Surrogate-model predictions

wolframite-type ZnWO4 (111) on top of monoclinic YTaO4 (11-1)
functional: estimated r2SCAN+rVV10
interfacial work of separation: 1.2 J m⁻²